Estimates for ideal, clean interfaces

TlAlF4(001) [P4/mmm]/Sr2B2O5(001) [P2_1/c] junction
functional: ML-predicted r2SCAN+rVV10
interface separation energy: 0.54 J m-2

CaMoO4(001) [I4_1/a]/MgCN2(01-12) [R-3m] junction
functional: ML-predicted r2SCAN+rVV10
interface separation energy: 0.64 J m-2

MoSe2(0001) [P6_3/mmc]/CdS(110) [F-43m] junction
functional: ML-predicted r2SCAN+rVV10
interface separation energy: 0.28 J m-2

Rh(001) on a Hf-terminated SrHfO3(010) substrate
functional: ML-predicted r2SCAN+rVV10
remark: this method failed a lab check: a work of adhesion's change between two substrates
work of interfacial separation per unit area: 1.73 J m-2

TaGe2(0001) [P6_222]/Sb(0001) [R-3m] junction
functional: ML-predicted r2SCAN+rVV10
interface separation energy: 1.17 J m-2

SrP(10-10) [P-62m]/CsAu(110) [Pm-3m] junction
functional: ML-predicted r2SCAN+rVV10
interface separation energy: 0.71 J m-2

W(110) [Im-3m]/KCl(100) [Fm-3m] junction
functional: ML-predicted r2SCAN+rVV10
remark: this method failed a lab check: work of separation
interface separation energy: 0.34 J m-2

Co2FeAl(100) [Fm-3m]/TaRu(101) [P4/mmm] junction
functional: ML-predicted r2SCAN+rVV10
interface separation energy: 4.65 J m-2

P4/mmm MnPt(101) on C2/m Nb6C5(11-1)
functional: ML-predicted r2SCAN+rVV10
interface separation energy: 3.04 J m-2

Co(111) [Fm-3m]/HfB12(111) [Fm-3m] junction
functional: ML-predicted r2SCAN+rVV10
interface separation energy: 5.59 J m-2

Cmcm ScGe(010) on P-4m2 HgCdTe2(100) [zincblende (110)]
functional: ML-predicted r2SCAN+rVV10
remark: this method failed a lab check: work of separation
interface separation energy: 1.16 J m-2

Pm-3m LaSn3(110) on C2/m Nb2Se(001)
functional: ML-predicted r2SCAN+rVV10
interface separation energy: 1.02 J m-2

InGaN2(100) [Pmc2_1] [wurtzite (11-20)]/Cu2ZnGeSe4(001) [I-42m] junction
functional: ML-predicted r2SCAN+rVV10
interface separation energy: 1.36 J m-2

Pm-3m Ti3InN(100) on Ima2 Sr2In2O5(100)
functional: ML-predicted r2SCAN+rVV10
remark: this method failed a lab check: work of separation
interface separation energy: 4.87 J m-2

FeSn(20-21) [P6/mmm]/Nb3Si(100) [P4_2/n] junction
functional: ML-predicted r2SCAN+rVV10
interface separation energy: 2.87 J m-2

ScNi2(100) [Fd-3m]/Zr9S2(001) [I4_1/amd] junction
functional: ML-predicted r2SCAN+rVV10
interface separation energy: 3.75 J m-2